Ca4Y3Cu11Sn4 (P-1) by ML-r²SCAN → shear modulus 33.9 GPa
Sc5Si3 contact on Si(111) by ML-r²SCAN → interface energy 0.72 J/m²
(20-21) trigonal Mg2CaSb2 surface (P-3m1) by ML-r²SCAN → surface energy 0.59 J/m2
(110) orthorhombic Na2CsBO3 surface (Pmmn), from the bulk band edges by ML-r²SCAN → ionization energy 2.79 eV
Fd-3m TiW(110) [bcc (110)] on Imma MgB7(001) by ML-r²SCAN+rVV10 with HSE06 band edges (remark: this method failed a lab check) → electron barrier 0.67 eV
Si0.39Sr0.36Mg0.25O1.39 glass by ML-r²SCAN (remark: a learned potential made the glass) → formation energy -3.10 eV/atom
Ti(Ni) alloy at 850 K by ML-r²SCAN → free energy of segregation to grain boundaries -0.63 eV
Hf0.52W0.25Si0.23O2.25 glass by ML-r²SCAN+rVV10 (remark: a learned potential made the glass) → density 6.44 g/cm³